About these data: all values are estimated by a machine-learned model of the named method and are neither calculated nor measured. Some random noise has been added.

The short answer is that the estimated HSE06 binding energy of the complex (> 0 is attractive) for neutral pair from neutral constituents for a Li interstitial next to a native O interstitial (Li_i–O_i) in rutile germanium oxide is about 1.5 eV.
Method: estimated r²SCAN+rVV10; property: relaxed separation work; structure: the CuAu(101)/Ti-terminated aluminium diboride-type TiB2(0001) junction incorporating chlorine at a dose of 9.5e14 cm^-2 (remark: this method has passed no lab check, and failed one on pairs that react); value: 0.3 J/m².
For Hf on Ge's site next to Ti on Ge's site in diamond-cubic Ge (Fd-3m), the estimated HSE06 E$_{bind}$ (energy released on pairing) for neutral pair from neutral constituents is about 1.68 eV.
According to estimated HSE06, the binding energy of the complex for neutral defects (energy released on pairing) for the cadmium–vacancy complex (Cd_Ge–V_Ge) in Ge equals 1.49 eV.
With the estimated r²SCAN+rVV10 functional, the relaxed work of separation (cost per unit area of detaching the film, with the impurity on the more favourable face) for ζ-Fe2N-type Mo2C(111) coated with Li(110), with 9.2 atoms/nm² of oxygen at the boundary (remark: this method has passed no lab check, and failed one on pairs that react) works out to 1.1 J/m².
In this work, the relaxed adhesion energy (work per area to split the interface, minimized over which surface keeps the impurity) for zircon-type ZrSiO4(100) covered first with 7.6e14 sulfur atoms per square centimetre and then with Co(0001) (remark: this method failed a lab check: a work of adhesion's change between two substrates) at the estimated r²SCAN+rVV10 level is 0.5 J/m².
In this work, the minimum segregation energy (interface minus semiconductor interior, at the most favourable site) for LaZn4 (relaxed from COD 2018489) on Si(100) with an interstitial iron atom at the interface (remark: an idealized interface) at the estimated r²SCAN level is about -2.5 eV.
Turning to Bi on Si's site next to interstitial Nb in zinc-blende SiGe (F-43m, an ordered alloy), the estimated HSE06 pairing energy (neutral pair from neutral constituents, positive = bound) amounts to -0.2 eV.
At the estimated HSE06 level, the binding energy (positive if they attract) (between neutral defects) for a pair made of the Na interstitial and Sc at the Zn position in cubic ZnTe is 0.97 eV.
